README: all listed values are machine-learned estimates of what the stated method would give and should not be cited as calculations or measurements. Some random noise has been added.

What does ML-estimated r2SCAN give for the segregation energy (energy change on moving the dopant from inside the semiconductor to its most stable interface site) of one H atom in an interstitial position at the interface of amorphous Lu2O3 on Ge(001) (remark: an idealized interface; a learned potential made the glass)? 0.0 eV.
Note on a single Al interstitial at the buried interface of amorphous B0.9Hf0.1O1.55-covered Si(001) (remark: an idealized interface; a learned potential made the glass): interface segregation energy with ML-estimated r2SCAN is -1.2 eV.
Checked the ML-estimated r2SCAN dopant segregation energy for the S_Si substitutional defect at an interface site in the Zr2Si (relaxed from COD 2310931)/SiGe(110) stack (remark: an idealized interface) and got -3.28 eV.
Method: ML-estimated r2SCAN; property: segregation energy per atom (most stable interface position minus a position inside the semiconductor); structure: the W/Si(001) heterointerface hosting a single Mn interstitial (remark: an idealized interface); value: -2.49 eV.
In this work, the interfacial dopant segregation energy for Te substituting for Ge at the Na/Ge(111) interface (remark: an idealized interface) at the ML-estimated r2SCAN level is -3.7 eV.
Within the ML-estimated r2SCAN approximation, the best-site segregation energy for Zn occupying one Ge site at the junction of Ti (hcp) and Ge(110) (remark: an idealized interface) takes the value about -1.4 eV.
For reference, the ML-estimated r2SCAN best-site segregation energy for Sn substituting for Si at the boundary between Si(001) and a film of amorphous Si0.9Ge0.1O2 (remark: an idealized interface; a learned potential made the glass) is -0.3 eV.
The ML-estimated r2SCAN interface segregation energy (referenced to the dopant inside the semiconductor, negative if the best interface site attracts it) for an interface between Pd5B2 (relaxed from COD 1525620) and Si(001) containing P occupying one Si site (remark: an idealized interface) is -1.0 eV.
